Surrogate-model predictions

{"formula": "baddeleyite-type HfO2", "case": "Ta-Sc pair (Ta_{Hf}–Sc_{Hf})", "xc": "surrogate HSE06 hybrid DFT", "pairing energy (Sc_{Hf}^{-} + Ta_{Hf}^{-} ⇌ (Sc_{Hf}–Ta_{Hf})^{2-}, positive means attraction) [eV]": -0.15}